Output of a DFT surrogate for known or invented materials (not first-principles results)

## Rb<sub>4</sub>Th<sub>2</sub>P<sub>2</sub>Pb<sub>2</sub>S<sub>13</sub> (Pbcm, no. 57)
ML-r2SCAN+rVV10 results
hole mass: 2.23 m_e

## Cu<sub>2</sub>ZnF<sub>8</sub> (P2<sub>1</sub>/c, no. 14)
ML-r2SCAN meta-GGA results
hole mass: 6.1 m_e

## C<sub>12</sub>H<sub>11</sub>BrO<sub>2</sub> (P3, no. 143)
ML-r2SCAN meta-GGA results
hole mass: 9.0 m_e

## Ba<sub>3</sub>Ca<sub>2</sub>ZnMo<sub>6</sub>O<sub>24</sub> (I-4m2, no. 119)
ML-r2SCAN meta-GGA results
hole mass: 12.3 m_e

## Sr<sub>3</sub>CrSn<sub>2</sub>O<sub>9</sub> (C2/m, no. 12)
ML-r2SCAN+U results
hole mass: 5.0 m_e

## Be<sub>2</sub>SiSe<sub>4</sub> (I-42m, no. 121)
ML-r2SCAN+rVV10 results
hole mass: 0.67 m_e

## As7LuS48Sb24 (Cm)
ML-r2SCAN+rVV10 results
hole mass: 2.43 m_e

## radium fluoride (Fm-3m, no. 225)
ML-r2SCAN+rVV10 results
hole mass: 5.0 m_e

## K3Li3YLuO6 (P21/c)
ML-r2SCAN meta-GGA results
hole mass: 3.4 m_e

## C<sub>9</sub>H<sub>10</sub>Br<sub>2</sub>O (P-1, no. 2)
ML-r2SCAN+rVV10 results
hole mass: 6.6 m_e

## Fr<sub>2</sub>Cs<sub>4</sub>U<sub>3</sub>F<sub>24</sub> (Pmma, no. 51)
ML-r2SCAN meta-GGA results
hole mass: 24.0 m_e

## Ag2BeBr4 (Cmce)
ML-r2SCAN meta-GGA results
hole mass: 2.00 m_e

## BaCO<sub>3</sub>·H<sub>2</sub>O (Ama2, no. 40)
ML-r2SCAN+rVV10 results
hole mass: 4.2 m_e

## Mg<sub>2</sub>ScTaO<sub>6</sub> (R3, no. 146)
ML-r2SCAN+U results
hole mass: 3.7 m_e

## Na2TaI2Br4 (C2/m)
ML-r2SCAN+rVV10 results
hole mass: 6.5 m_e

## thallium borohydride (F-43m, no. 216)
ML-r2SCAN meta-GGA results
hole mass: 1.07 m_e

## Na<sub>3</sub>Ga<sub>5</sub>Ge<sub>10</sub>O<sub>29</sub> (Pna2<sub>1</sub>, no. 33)
ML-r2SCAN meta-GGA results
hole mass: 17.3 m_e

## RbNp<sub>2</sub>AsS<sub>8</sub> (Cm, no. 8)
ML-r2SCAN+rVV10 results
hole mass: 5.2 m_e

## USb<sub>2</sub>O<sub>6</sub> (C2/m, no. 12)
ML-r2SCAN+U results
hole mass: 1.20 m_e

## olivine-type NaTmGeO<sub>4</sub>
ML-r2SCAN meta-GGA results
hole mass: 3.5 m_e

## CaY<sub>2</sub>BeO<sub>5</sub> (Pnma, no. 62)
ML-r2SCAN meta-GGA results
hole mass: 1.72 m_e

## BaIn<sub>2</sub>O<sub>4</sub> (P1, no. 1)
ML-r2SCAN+rVV10 results
hole mass: 4.8 m_e

## Ca<sub>8</sub>Mg<sub>4</sub>Ge<sub>5</sub>Si<sub>3</sub>O<sub>28</sub> (P-4m2, no. 115)
ML-r2SCAN meta-GGA results
hole mass: 6.5 m_e

## strontium metavanadate (Pmna, no. 53)
ML-r2SCAN meta-GGA results
hole mass: 4.8 m_e

## LaIn<sub>3</sub>O<sub>6</sub> (Ia-3, no. 206)
ML-r2SCAN, averaged at 300 K, over all directions results
direction-averaged hole mass: 3.9 m_e

## CaSnSb2 (I-42d)
ML-r2SCAN+rVV10 results
hole mass: 0.38 m_e

## Pt<sub>3</sub>Nb<sub>2</sub>S<sub>8</sub> (Pbam, no. 55)
ML-r2SCAN meta-GGA results
hole mass: 1.34 m_e

## K<sub>3</sub>Rb<sub>3</sub>BH<sub>18</sub>N<sub>7</sub> (Pm, no. 6)
ML-r2SCAN+rVV10 results
hole mass: 8.1 m_e

## C3H9AlO9 (R-3)
ML-r2SCAN meta-GGA results
hole mass: 11.5 m_e

## ScNpO<sub>4</sub> (C2/c, no. 15)
ML-r2SCAN meta-GGA results
hole mass: 6.3 m_e

## C<sub>6</sub>H<sub>13</sub>La<sub>3</sub>O<sub>2</sub>S (P-1, no. 2)
ML-r2SCAN+rVV10 results
hole mass: 4.2 m_e

## BaBe<sub>2</sub>Te<sub>3</sub> (P-3m1, no. 164)
ML-r2SCAN+rVV10 results
hole mass: 0.44 m_e